# Values estimated by a neural network

* Nb7Ir22Zn7 [Pmmm]: ML-r2SCAN meta-GGA total DOS at the Fermi energy 0.38 per eV per atom
* RhPt$_3$Al [Cmcm, no. 63]: ML-r2SCAN meta-GGA total DOS at the Fermi energy 0.8 per eV per atom
* Ba$_4$AgAu [I4/mcm, no. 140]: ML-r2SCAN meta-GGA total DOS at the Fermi energy 1.0 per eV per atom
* CuPd$_5$Se$_8$ [F$\bar{4}$3m, no. 216]: ML-r2SCAN meta-GGA total DOS at the Fermi energy 0.49 per eV per atom
* IrBe$_5$ [F$\bar{4}$3m, no. 216]: ML-r2SCAN meta-GGA total DOS at the Fermi energy 0.29 per eV per atom
* Ba$_2$PtAu$_2$ [C2/m, no. 12]: ML-r2SCAN meta-GGA total DOS at the Fermi energy 0.39 per eV per atom
* Ir4InAs3 [Imm2]: ML-r2SCAN meta-GGA total DOS at the Fermi energy 0.30 per eV per atom
* YHf$_2$MgZr$_4$Mo$_4$N$_{12}$ [Cmmm, no. 65]: ML-r2SCAN meta-GGA total DOS at the Fermi energy 0.23 per eV per atom